## Ba<sub>2</sub>ZrSc<sub>2</sub>Sn<sub>2</sub>SeO<sub>12</sub> (space group P1)
ML-r2SCAN results
predicted smallest same-k valence-to-conduction gap with SOC: 2.7 eV

## K<sub>7</sub>Ag<sub>10</sub>AsS<sub>10</sub> (space group Pccm)
ML-HSE06 results
predicted smallest same-k valence-to-conduction gap with SOC: 2.2 eV

## Na<sub>4</sub>Tl<sub>2</sub>In<sub>2</sub>Au<sub>2</sub>S<sub>11</sub> (space group P-1)
ML-r²SCAN+rVV10 results
predicted smallest same-k valence-to-conduction gap with SOC: 1.5 eV

## Na2Ge2S5 (space group C2/c)
ML-HSE06 results
predicted smallest same-k valence-to-conduction gap with SOC: 3.5 eV

## Ho<sub>2</sub>Sb<sub>2</sub>Te<sub>2</sub>SeO<sub>3</sub> (space group P2<sub>1</sub>)
ML-HSE06 results
remark: 4f levels left out
predicted smallest same-k valence-to-conduction gap with SOC: 0.9 eV

## Ba<sub>5</sub>Cl<sub>2</sub>O<sub>12</sub> (space group Pm)
ML-r2SCAN results
predicted smallest same-k valence-to-conduction gap with SOC: 3.7 eV

## Rb5SiAs3 (space group Pnma)
ML-HSE06 results
predicted smallest same-k valence-to-conduction gap with SOC: 1.5 eV

## Bi2O2(SO4) (space group P21212)
ML-GW (G₀W₀@r²SCAN) results
predicted smallest same-k valence-to-conduction gap with SOC: 4.6 eV

## TlTi2F11 (space group Ima2)
ML-HSE06 results
predicted smallest same-k valence-to-conduction gap with SOC: 5.1 eV

## Fr<sub>2</sub>RbPF<sub>6</sub> (space group Fm-3m)
ML-r2SCAN results
predicted smallest same-k valence-to-conduction gap with SOC: 4.8 eV

## Pb<sub>4</sub>GeS<sub>5</sub> (space group I4)
ML-r2SCAN results
predicted smallest same-k valence-to-conduction gap with SOC: 0.5 eV

## HgZn<sub>3</sub>S<sub>4</sub> (space group Pmn2<sub>1</sub>)
ML-HSE06 results
predicted smallest same-k valence-to-conduction gap with SOC: 2.4 eV

## LiTa(AsO<sub>4</sub>)<sub>2</sub> (space group P-3m1)
ML-r2SCAN results
predicted smallest same-k valence-to-conduction gap with SOC: 3.4 eV

## CaCuCrTe<sub>3</sub> (space group P2<sub>1</sub>/m)
ML-r²SCAN+rVV10 results
predicted smallest same-k valence-to-conduction gap with SOC: 0.3 eV

## Gd2Zr2O7 (space group Ama2)
ML-r2SCAN results
predicted smallest same-k valence-to-conduction gap with SOC: 4.2 eV

## Sb<sub>2</sub>TeS<sub>2</sub> (space group R-3m)
ML-r²SCAN+rVV10 results
predicted smallest same-k valence-to-conduction gap with SOC: 0.8 eV